Machine-learning estimates, not calculations

We ran ML-HSE06 on Sn on Mo's site next to Ti on Mo's site in bulk 2H-MoS2 and found that its fixed-charge binding energy (q = -1) is 0.2 eV.
When Mg on Zr's site next to interstitial Fe in HfZrO4 (Pc) (an ordered alloy) is calculated with estimated HSE06, the binding energy (Fermi level at the conduction band's bottom) is -0.14 eV.
We ran estimated HSE06 on magnesium in place of one aluminum atom paired with zinc at an aluminum site in θ-Al2O3 and found that its binding energy when E_F lies at mid-gap is -0.53 eV.
We ran estimated HSE06 on a complex of a B atom occupying an In site and interstitial Be in zinc-blende InP and found that its binding energy (positive if they attract) (between neutral defects) is 0.8 eV.
We ran estimated HSE06 on Mn at an Al site paired with S on the N site in w-AlN and found that its binding energy (positive if they attract) (Mn_Al(+1) + S_N(+1) → Mn_Al–S_N(+2)) is -0.17 eV.
We ran surrogate HSE06 on Sc on Ga's site next to interstitial H in zinc-blende GaAs (F-43m) and found that its binding energy at E_F = the valence band's top is 0.25 eV.
When the nearest-neighbour pair of a single H interstitial and Lu on the Ge sublattice in diamond-cubic Ge (Fd-3m) is calculated with estimated HSE06, the neutral binding energy is 1.59 eV.
We ran surrogate HSE06 on the Mo_Si-P_Si pair in diamond cubic Si and found that its binding energy (positive if they attract) (Mo_Si(0) + P_Si(+1) + e⁻ → Mo_Si–P_Si(0)) is 0.59 eV.